ML-r²SCAN predicts that trigonal CoFeLuGe₂ in P3, no. 143 has an intensity reflection coefficient at 450 nm of 44 %. ML-r²SCAN gives hexagonal Ir₃GaB₂ in P6/mmm, no. 191 an intensity reflection coefficient at 450 nm of 46 %. ML-r²SCAN predicts that rhombohedral Sr₂Cu₁₅La₂ in R-3m, no. 166 has an intensity reflection coefficient at 450 nm of 51 %. ML-r²SCAN predicts that Sr2PdIrZn in Imm2 has an intensity reflection coefficient at 450 nm of 44 %. ML-r²SCAN gives tetragonal Ga₄Au₃PdBa₂ in P-4m2, no. 115 an intensity reflection coefficient at 450 nm of 59 %. ML-r²SCAN gives Hf4As2TeSe in P4/mmm an intensity reflection coefficient at 450 nm of 36 %. ML-r²SCAN predicts that Zn3Al in P63/mmc has an intensity reflection coefficient at 450 nm of 88 %. ML-r²SCAN predicts that tetragonal Au₄Cu₇InTl₂Th₄La₂ in P4mm, no. 99 has an intensity reflection coefficient at 450 nm of 49 %. ML-r²SCAN predicts that tetragonal AgCu₃Sr₂As₄ in P-4m2, no. 115 has an intensity reflection coefficient at 450 nm of 37 %. ML-r²SCAN gives hexagonal In₃Cu₂Ba in P6/mmm, no. 191 an intensity reflection coefficient at 450 nm of 56 %. ML-r²SCAN gives orthorhombic AgGa₆Zr₃ in Pbca, no. 61 an intensity reflection coefficient at 450 nm of 53 %. ML-r²SCAN predicts that orthorhombic Pd₂TaP in Pnma, no. 62 has an intensity reflection coefficient at 450 nm of 50 %.